TaS4 (P4/mcc), (001) surface; ML-r²SCAN+rVV10; electron work function: 5.1 eV
Mg₂Zn₃SeS₄ (I4̄m2), N substituting for S, growth conditions giving the lowest defect formation energy; ML-r²SCAN with HSE06 band edges (remark: further charges may be stable); defect formation enthalpy with the Fermi energy at midgap: 1.6 eV
RbTl₂NpBr₆ (R3); ML-HSE06; estimated bandgap: 3.6 eV
amorphous SiO₂/HfO₂ interface modified by an oxide layer of 75 at.% Gd and 25 at.% Be on a cation basis; ML-r2SCAN (remark: a learned potential made the glass; this method failed a lab check; the HfO2 is largely crystalline); shift in threshold voltage: -0.35 V
RhY gate electrode on a-SiO₂; ML-r2SCAN (remark: a learned potential made the glass; this method failed a lab check); Φ_m,eff: 3.3 eV
InSbSe₃ (Pnma); ML-r²SCAN and r²SCAN+rVV10; static dielectric constant κ: 30
boron silicon niobium aluminum oxide glass (B₀.₆₇Si₀.₁₄Nb₀.₁₄Al₀.₀₅O₁.₇₁); ML-r²SCAN+rVV10 (remark: a learned potential made the glass); density: 2.4 g/cc
a-Ca$_{0.54}$Al$_{0.29}$Si$_{0.11}$Hf$_{0.06}$O$_{1.32}$; ML-r²SCAN with HSE06's shift (remark: a learned potential made the glass; this method failed a lab check); estimated optical gap E_opt from Tauc extrapolation: 5.5 eV
Zr₃Os₂C₂(213̄7) surface (R3̄m); ML-r2SCAN; surface energy σ: 1.9 J/m²
La₄Au₃Si₂₀ (Pm3̄n); ML-r²SCAN, quasi-harmonic to first order; direction-averaged linear expansion coefficient α_L(300 K) computed with the r2SCAN functional: 9 ×10⁻⁶ K⁻¹
Mg₈TiMo₇SN₇ (R3); ML-r2SCAN; E_f: -0.7 eV/atom
Sb(0001) deposited on Y₂SiO₅(001); ML-r²SCAN+rVV10 with HSE06 band edges; n-type barrier height: 3.8 eV
indium zinc aluminum gallium oxide glass (In₀.₃₄Zn₀.₂₅Al₀.₂₃Ga₀.₁₈O₁.₃₇₅); ML-r²SCAN+rVV10 (remark: a learned potential made the glass); modulus of elasticity in tension: 109 GPa
RhSn₂/CdS(0001̄) Schottky junction; ML-r²SCAN with HSE06 band edges (remark: this method failed a lab check); n-type barrier height: 0.4 eV
face-centered cubic Ag(111) contact to tetragonal Bi₂O₂Te(101), lattice match 3; ML-r²SCAN+rVV10 with HSE06 band edges (remark: this method failed a lab check); n-type barrier height: -0.5 eV
InAs0.25P0.75/Zn0.6875Cd0.3125Se0.8125Te0.1875 on AlP0.3125Sb0.6875(001); ML-HSE06 with spin–orbit coupling (remark: this method failed a lab check); conduction band step from InAs₀.₂₅P₀.₇₅ to Zn₀.₆₈₇₅Cd₀.₃₁₂₅Se₀.₈₁₂₅Te₀.₁₈₇₅: 0.3 eV